Neither calculated nor measured, every value below is a machine-learned model's estimate of what the named method would find. Some random noise has been added.

In the ML-estimated r2SCAN description of the Ga_Si substitutional defect sitting between the Bi film and the Si(001) surface (remark: an idealized interface), the segregation energy per atom (most stable interface position minus a position inside the semiconductor) is -0.7 eV.
With the ML-estimated r2SCAN functional, the segregation energy (best interface site versus semiconductor bulk, negative values favour pile-up) for interstitial Ti where Pt3In (relaxed from COD 9009698) meets Si(110) (remark: an idealized interface) works out to -2.19 eV.
Modelling the Cl interstitial at the buried interface of Gd3Si5-covered SiGe(001) (remark: an idealized interface) with ML-estimated r2SCAN, one finds that the segregation energy (minimum dopant energy over interface sites minus its energy within the semiconductor) is -5.09 eV.
For a substitutional Se atom at the interface between amorphous SiO2 and Si(001) (remark: an idealized interface; a learned potential made the glass), the interfacial segregation energy at the ML-estimated r2SCAN level of theory is about -1.2 eV.
Here the segregation energy (energy change on moving the dopant from inside the semiconductor to its most stable interface site) for one Se atom in place of a host Si atom located at the Si(110)/Zn boundary (remark: an idealized interface) is given by ML-estimated r2SCAN as about -2.3 eV.
The predicted bulk-to-interface segregation energy for an interstitial Cr atom at the Si(111) face beneath a layer of HfNi2Si2 (relaxed from COD 1539240) (remark: an idealized interface), using ML-estimated r2SCAN, is -2.32 eV.
In the case of substitutional Se at the interface of Nb on Ge(111) (remark: an idealized interface), the dopant segregation energy (best interface site relative to the semiconductor interior, negative if the interface is preferred) from ML-estimated r2SCAN is about -2.7 eV.
With the ML-estimated r2SCAN functional, the segregation energy (best interface site versus semiconductor bulk, negative values favour pile-up) for Zr at an interstitial site in the interfacial region of Sc3Si5/Ge(001) (remark: an idealized interface) works out to -1.84 eV.
